Estimated by a model fitted to DFT

Task: estimate the ML-estimated HSE06 result for Ag on Ga's site next to a vacancy of Ga in hexagonal GaN (remark: shallow levels aren't counted).
Answer: thermodynamic -1/-2 level above the valence band 2.06 eV

Q: What does ML-HSE06 give for the Mn_i defect and substitutional La on the Zr site on neighbouring sites in monoclinic ZrO2 (space group P21/c) (remark: shallow levels aren't counted)?
A: The 0/-1 ionization level above the VBM is 3.71 eV.